Properties predicted by machine learning for possibly hypothetical materials

| compound | theory | remark | hole barrier from the first layer into the second [eV] |
|---|---|---|---|
| β-Al1.25In0.5Ga0.25O3/β-Al1.5Ga0.5O3 on β-Ga2O3(001) | an ML model of a dielectric-dependent hybrid+SOC | this method failed a lab check | 0.20 |
| CaZr0.75Ti0.25O3/Ba0.5Ca0.5Sn0.75Ti0.25O3 heterojunction, coherently strained to (001)-oriented LaAl0.75In0.25O3 | an ML model of a dielectric-dependent hybrid+SOC | this method failed a lab check | 0.32 |
| SrZr0.75Sn0.25O3/BaTi0.25Ge0.75O3 heterojunction, coherently strained to (001)-oriented PbTiO3 | an ML model of a dielectric-dependent hybrid+SOC | this method failed a lab check | -0.63 |
| KTa0.75Nb0.25O3/K0.5Na0.5TaO3 on BiAlO3(001) | an ML model of a dielectric-dependent hybrid+SOC | this method failed a lab check | 0.06 |
| YSc0.25In0.75O3/BaTiO3 heterojunction, coherently strained to (001)-oriented BaTiO3 | an ML model of a dielectric-dependent hybrid+SOC | this method failed a lab check | -0.28 |
| LaAl0.25Sc0.75O3/KTa0.25Nb0.75O3 heterojunction, coherently strained to (001)-oriented SrTiO3 | an ML model of a dielectric-dependent hybrid+SOC | this method failed a lab check | 0.11 |
| LaAl0.5Ga0.5O3/SrZr0.5Hf0.5O3 on K0.5Na0.5NbO3(001) | an ML model of a dielectric-dependent hybrid+SOC | this method failed a lab check | 0.50 |
| SrZr0.25Hf0.75O3/BaSn0.25Ti0.75O3 heterojunction, coherently strained to (001)-oriented SrHf0.25Ti0.75O3 | an ML model of a dielectric-dependent hybrid+SOC | this method failed a lab check | -0.50 |
| β-Al0.25In0.25Ga1.5O3/β-Al1.25In0.5Ga0.25O3 heterojunction, coherently strained to (001)-oriented β-AlIn0.25Ga0.75O3 | an ML model of a dielectric-dependent hybrid+SOC | this method failed a lab check | 0.12 |
| β-(Al0.75Ga0.25)2O3/β-AlIn0.5Ga0.5O3 heterojunction, coherently strained to (001)-oriented β-Al0.5In0.5GaO3 | an ML model of a dielectric-dependent hybrid+SOC | this method failed a lab check | -0.22 |
| BiAlO3/SrTiO3 heterojunction, coherently strained to (001)-oriented SrTiO3 | an ML model of a dielectric-dependent hybrid+SOC | this method failed a lab check | 0.39 |
| Ba0.5Sr0.5Sn0.25Ti0.75O3/NaSbO3 on KNbO3(001) | an ML model of a dielectric-dependent hybrid+SOC | this method failed a lab check | 0.61 |